formula & method & remark & electron barrier [eV] \\
\hline
monolayer MoS$_2$ supported on PdTe$_2$ & ML-r²SCAN+rVV10 with HSE06 band edges & this method failed a lab check & 0.65 \\
monolayer BiOI on Ta(110) & ML-r²SCAN+rVV10 with HSE06 band edges & this method failed a lab check & -0.63 \\
monolayer MoSe2 on Pb(111) & ML-r²SCAN+rVV10 with HSE06 band edges & this method failed a lab check & 0.48 \\
monolayer PtTe$_2$ supported on graphite & ML-r²SCAN+rVV10 with HSE06 band edges & this method failed a lab check & 0.63 \\